Surrogate-model predictions

V3Si (110)/LiAlGe (110); surrogate r2SCAN+rVV10 (remark: this method failed a lab check: work of separation); work of interfacial separation: 3.2 J/m2
YCuS2 (100)/CaGeN2 (001); surrogate r2SCAN+rVV10; work of interfacial separation: 1.21 J/m2
AgMg (110) on CaO (001) (rock salt structure); surrogate r2SCAN+rVV10 (remark: this method failed a lab check: a work of adhesion's change between two substrates); work of separation (WoS): 0.69 J/m2
Pnma HfSi(001) on Pnma Sr2Sn(100); surrogate r2SCAN+rVV10 (remark: this method failed a lab check: work of separation); work of interfacial separation: 1.19 J/m2
NbSe2 (0001)/ThNi2 (0001); surrogate r2SCAN+rVV10; work of interfacial separation: 2.34 J/m2
Pm-3m ZrIr3(100) on Fm-3m Rh(111); surrogate r2SCAN+rVV10; work of interfacial separation: 5.36 J/m2
MgSe2 (100)/NaTmS2 (0001); surrogate r2SCAN+rVV10; work of interfacial separation: 0.35 J/m2
hexagonal GaN (11-20)/MgAs4 (100); surrogate r2SCAN+rVV10; work of interfacial separation: 0.7 J/m2
V (110) on HfSi (210) (FeB structure); surrogate r2SCAN+rVV10 (remark: this method has passed no lab check, and failed one on pairs that react); work of separation (WoS): 4.26 J/m2
Ni (111) on Ta2O5 (111) (B-type pentoxide structure); surrogate r2SCAN+rVV10 (remark: this method failed a lab check: a work of adhesion's change between two substrates); work of separation (WoS): 1.22 J/m2
Pm-3m Sc3InN(100) on I4/mcm RbN3(001); surrogate r2SCAN+rVV10 (remark: this method failed a lab check: work of separation); work of interfacial separation: 1.91 J/m2
Ti2GaC (0001)/V3Ge (100); surrogate r2SCAN+rVV10; work of interfacial separation: 4.22 J/m2
LaScO3 (100)/InGaP2 (112) [zincblende (110)]; surrogate r2SCAN+rVV10; work of interfacial separation: 1.37 J/m2
NiBr2 (0001)/Ag2O3 (010); surrogate r2SCAN+rVV10; work of interfacial separation: 0.41 J/m2
P-31m Ta2N(0001) on Fdd2 PtF4(010); surrogate r2SCAN+rVV10 (remark: this method failed a lab check: work of separation); work of interfacial separation: 6.57 J/m2
Co2B (211)/Ni2Si (100); surrogate r2SCAN+rVV10; work of interfacial separation: 4.55 J/m2
Nb3B2 (111)/Zr2Si (101); surrogate r2SCAN+rVV10; work of interfacial separation: 4.02 J/m2
MoC (10-10)/Dy2O3 (110); surrogate r2SCAN+rVV10 (remark: this method failed a lab check: work of separation); work of interfacial separation: 1.35 J/m2
Fd-3m MgAl2O4(110) on Pm-3m RbGeI3(110); surrogate r2SCAN+rVV10; work of interfacial separation: 0.61 J/m2
PdCu3 (111)/Ru (10-10); surrogate r2SCAN+rVV10; work of interfacial separation: 4.46 J/m2
P-6m2 InSe(0001) on P63/mmc YSF(0001); surrogate r2SCAN+rVV10; work of interfacial separation: 0.3 J/m2
CuInO2 (01-12)/ZnRh2O4 (110); surrogate r2SCAN+rVV10; work of interfacial separation: 1.67 J/m2
Mo3Ga (100)/Ru (10-11); surrogate r2SCAN+rVV10; work of interfacial separation: 5.18 J/m2
PtCoO2 (01-12)/Ti3AlN (100); surrogate r2SCAN+rVV10; work of interfacial separation: 3.51 J/m2
Ti2InN (0001)/CuNbO3 (021); surrogate r2SCAN+rVV10 (remark: this method failed a lab check: work of separation); work of interfacial separation: 3.49 J/m2
Hf3Si2 (100)/NbTe2 (10-1); surrogate r2SCAN+rVV10; work of interfacial separation: 2.34 J/m2
Os(0001) on Bi2O3(010) (bismite structure); surrogate r2SCAN+rVV10 (remark: this method failed a lab check: a work of adhesion's change between two substrates); work of separation (WoS): 1.12 J/m2
HoHg (111)/MoSe2 (0001); surrogate r2SCAN+rVV10 (remark: this method failed a lab check: work of separation); work of interfacial separation: 1.32 J/m2
Pnma CaMnO3(010) on P-4m2 Si3Ge(110) [diamond structure (100)]; surrogate r2SCAN+rVV10; work of interfacial separation: 2.87 J/m2
V (100)/InN (11-20); surrogate r2SCAN+rVV10 (remark: this method failed a lab check: work of separation); work of interfacial separation: 5.07 J/m2
Ti (0001) on TiO2 (001) (brookite structure); surrogate r2SCAN+rVV10 (remark: this method failed a lab check: a work of adhesion's change between two substrates); work of separation (WoS): 3.55 J/m2
P63/mmc Ti(10-10) on P213 PtAl(100); surrogate r2SCAN+rVV10; work of interfacial separation: 3.92 J/m2